Formula  Symmetry  System  Method  Remark  Result
Ni2CuTeO6(001) slab  P1  -  an ML model of the study of adsorption in HSE06 (starting from r2SCAN's structures)  -  adsorption energy of S by HSE06 0.8 eV
Ni(111) on a SrSiO3(11-1) substrate  -  -  ML-r2SCAN+rVV10 with HSE06 band edges  this method failed a lab check  electron barrier 2.2 eV
LiLa2O6As  P2/c  -  ML-HSE06  -  estimated band gap 5.5 eV
a-SiO2 with a crystalline TaZrC2 metal gate  -  -  ML-r2SCAN  a learned potential made the glass  unrelaxed work of separation 1.1 J/m²
HgIn2CdPaI6  Cc  -  ML-r2SCAN+rVV10  -  energy of formation -0.7 eV/atom
interface between a-Sn0.6Si0.4O2 and 4H-SiC  -  -  ML-r2SCAN with hybrid band edges  a learned potential made the glass; this method failed a lab check  electron barrier -0.9 eV
Ca2Sc8TaZnO16  Fm-3m  -  ML-r2SCAN  -  plasma frequency 1.6 eV
Au3Ga5Al  P3m1  -  ML-r2SCAN  -  phonon-limited resistivity at 300 K 17 μΩ cm
ordered Cd0.25Zn0.75S  I-42m  -  ML-r2SCAN  -  electronic permittivity by r2SCAN 5.5
TiAl2 on AlGaN2(10-10)  -  -  ML-r2SCAN  -  interface energy 0.8 J/m²
interface between a-Ga0.6Si0.4O1.7 and 1L-WSe2  -  -  ML-r2SCAN with hybrid band edges  a learned potential made the glass; this method failed a lab check  electron barrier 0.1 eV
Bi3Li4  P4/mmm  -  ML-r2SCAN  -  plasma frequency 6.5 eV
ZrSr6O8  Fm-3m  Nb-for-Zr substitution  ML-r2SCAN with HSE06 band edges  further charges may be stable  transition level above valence band (+1/0) 4.4 eV
LaKSiO4  Pnma  -  ML-r2SCAN  -  energy of formation -3.2 eV/atom
Ga2Ca3As4(101) slab  C2/c  -  an ML model of the study of adsorption in HSE06+D4 (starting from r2SCAN+rVV10's structures)  -  adsorption energy of O by HSE06+D4 0.1 eV
SrTeS2  Pm  -  ML-r2SCAN+rVV10  -  bulk modulus 36 GPa
Tl2Te3O9  Pnma  -  ML-HSE06  -  estimated band gap 3.0 eV
ScP3S6  P2/m  -  ML-r2SCAN+rVV10  -  estimated band gap 1.2 eV
IrRu2V  Cmcm  -  ML-r2SCAN  -  estimated band gap 0.0 eV
Ta0.62B0.23Sr0.15 amorphous alloy  -  -  ML-r2SCAN  a learned potential made the glass  formation energy 0.1 eV/atom
HfTaP3O12  P21/m  -  ML-r2SCAN  -  static permittivity 9
junction between In0.0625Ga0.9375As0.1875P0.8125 and InxGa1−xAs (x = 0.1875), coherently strained to (001)-oriented GaAs  -  -  ML-HSE06 + SOC  this method failed a lab check  hole barrier from the first layer into the second -0.3 eV
junction between LaAlxSc1−xO3 (x = 0.75) and PbTiO3, coherently strained to (001)-oriented SrTiO3  -  -  an ML model of a dielectric-dependent hybrid + SOC  this method failed a lab check  hole barrier from the first layer into the second -1.2 eV
Pt2Y2S7  Fd-3m  Y vacancy diffusion, ion charge: 1, path: the easiest  ML-HSE06 on a learned potential's paths  -  migration barrier 1.9 eV